# ML estimates for real and hypothetical materials (not simulated directly)

crystal	symmetry	theory	result
Mg₃Au₄Ir₂	Amm2, no. 38	ML-DFT-r2SCAN	plasma frequency ωp 4.42 eV
SmAl₂Sn₂	C2/m, no. 12	ML-DFT-r2SCAN	plasma frequency ωp 4.47 eV
Sc₄InN	P2/m, no. 10	ML-DFT-r2SCAN	plasma frequency ωp 2.07 eV
Ba5Pt2Au	Cmcm	ML-DFT-r2SCAN	plasma frequency ωp 1.88 eV
Ca₂RhGa₃	P6₃/mmc, no. 194	ML-DFT-r2SCAN	plasma frequency ωp 3.76 eV
Mg₂PdRhIr₂Ga₂	P4̄m2, no. 115	ML-DFT-r2SCAN	plasma frequency ωp 5.30 eV
Sc6Al6Co3RuPt4Au2	P4mm	ML-DFT-r2SCAN	plasma frequency ωp 3.47 eV
Na2Ba2Mg15	R-3m	ML-DFT-r2SCAN	Drude plasma frequency calculated with r2SCAN 3.35 eV
ScTa6Nb5C9	P4/mmm	ML-DFT-r2SCAN	plasma frequency ωp 4.47 eV
CaSr₂Au₉	R3̄m, no. 166	ML-DFT-r2SCAN	plasma frequency ωp 4.27 eV
W₅CdB₈	Pmmm, no. 47	ML-DFT-r2SCAN	Drude plasma frequency calculated with r2SCAN 4.50 eV
V2AuAl	P4/mmm	ML-DFT-r2SCAN	plasma frequency ωp 3.79 eV
Ca₆AgSn₆Au	Fmmm, no. 69	ML-DFT-r2SCAN	plasma frequency ωp 2.99 eV
LaAg₂Ga₂	P4/nmm, no. 129	ML-DFT-r2SCAN	plasma frequency ωp 4.82 eV
Ba2In2Sn3	Cmcm	ML-DFT-r2SCAN	plasma frequency ωp 2.82 eV
TbCu₄Ag	F4̄3m, no. 216	ML-DFT-r2SCAN	plasma frequency ωp 3.57 eV